Approximate values from a learned model for real and hypothetical materials (not simulated directly)

Formula & Symmetry & Functional & Result \\
\hline
Ti2Ni9Al & P4/mmm & ML-r2SCAN & reflectivity at 633 nm 67.4 % \\
hexagonal Cr₂Tc₃In & P6₃/mmc & ML-r2SCAN & imaginary dielectric function ε_2 (interband only) at 2 eV 32.2 \\